Estimates, from a fitted model

# ML-estimated energy gap [eV]; ML-estimated formation energy [eV per atom]; ML-estimated Debye temperature [K]; ML-estimated high-frequency dielectric constant; ML-estimated volume per atom [Å³]
CrP₀.₈₅Sn₀.₁₅Te₃ = 0.38 -0.21 186 16.2 27.0
Na₃Cd₂In₄Sb₃O₁₇ = 3.3 -1.81 427 3.69 12.14
ZrFe0.153Pd0.017Se2 = 0.45 -1.42 232 11.8 23.7
Zn₀.₉₆Sr₀.₀₄O = 3.2 -1.84 408 3.74 12.28
ScFe₂BiO₆ = 1.9 -2.11 434 6.0 11.74
Cs0.2Na0.8YS2 = 3.9 -2.13 320 4.60 24.0
AlLi₈O₁₇P₄Tm = 7.7 -2.87 592 2.59 10.38
GeS₃ = 2.7 -0.35 217 5.4 24.6